The (100) surface of ThCu4Rh8 (I4/mmm) was studied in ML-DFT-r2SCAN, where its E_surf equals 1.96 J m⁻².

Within ML-r²SCAN+rVV10, a (10-10) slab of Zr5Y3S (P63/mcm) is found to have an E_vac − EF of 3.39 eV.

tetragonal SrTiN2(001)/tetragonal BaSrTi2O6(110) [perovskite (100)] was studied in ML-r²SCAN+rVV10 with HSE06 band edges, where its valence band lineup (SrTiN2 measured from BaSrTi2O6) equals 1.24 eV.

amorphous Mg0.54Al0.37Si0.09Ox was studied in ML-DFT-r2SCAN (remark: a learned potential made the glass), where its formation energy equals -2.96 eV atom⁻¹.